ML-r²SCAN predicts that the (110) surface of Zn4Ga5Al3O16 in Pmma has a specific surface energy of 1.54 J m⁻².
ML-r²SCAN+rVV10 with HSE06 band edges gives the monolayer TiS3/Au(110) interface (remark: this method failed a lab check) an n-type SBH of 0.22 eV.
ML-r²SCAN gives the dilute limit of Nb doping in chromium in Im-3m an impurity solution energy relative to its pure element of 0.77 eV.
ML-r²SCAN predicts that LaHf4Ge4AsPt5 in Cmcm has a bulk resistivity at room temperature of 65 μΩ cm.